# Neural-network predictions

Calculations on Cd on Mg's site in MgB2C2 (Cmce) with ML-r2SCAN with HSE06 band edges (remark: further charges may be stable) yield a (0/-1) thermodynamic transition level above the valence band edge of 1.92 eV. With ML-r2SCAN with HSE06 band edges, we obtain for a Be monovacancy in monoclinic BeSrSbOSe2 (P21/m, No. 11) (remark: further charges may be stable) a (0/-1) thermodynamic transition level above the valence band edge of 0.13 eV. Calculations on Na on the Ca site in monoclinic Ca4LaO(BO3)3 (lanthanum calcium oxyborate) (Cm, No. 8) with ML-DD-RSH-CAM (remark: further charges may be stable) yield a (0/-1) thermodynamic transition level above the valence band edge of 2.24 eV. Calculations on Li on the Ca site in trigonal Ca4Tl2Te5 (P-3m1, No. 164) with ML-r2SCAN with HSE06 band edges (remark: further charges may be stable) yield a (0/-1) thermodynamic transition level above the valence band edge of 0.01 eV. With ML-hybrid DFT (HSE06), we obtain for Pd on the Cd site in orthorhombic CdCsP3O9 (Pnma, No. 62) (remark: further charges may be stable) a (0/-1) thermodynamic transition level above the valence band edge of 4.58 eV. With ML-r2SCAN with HSE06 band edges, we obtain for N on O's site in Ba3Ru2O9 (Cmcm) (remark: further charges may be stable) a (0/-1) thermodynamic transition level above the valence band edge of 1.51 eV. With ML-hybrid DFT (HSE06), we obtain for a C monovacancy in triclinic C8H10N2O4 (P-1, No. 2) (remark: further charges may be stable) a (0/-1) thermodynamic transition level above the valence band edge of 3.43 eV. Calculations on antisite Ag on the Nb sublattice in orthorhombic Ag2Nb2RbK3Te8 (Fddd, No. 70) with ML-DD-RSH-CAM (remark: further charges may be stable) yield a (0/-1) thermodynamic transition level above the valence band edge of 0.75 eV.